{"compound": "GaOF", "space_group": "Pmn21", "system": "Ga and O on each other's sites, charge: 0", "method": "ML-r²SCAN", "energy to exchange two nearby atoms [eV]": 10.0}
{"compound": "Y₆PtTe₃S₂", "space_group": "#12", "system": "(Te_S + S_Te) defect complex, charge: 0", "method": "ML-r²SCAN", "energy to exchange two nearby atoms [eV]": 0.2}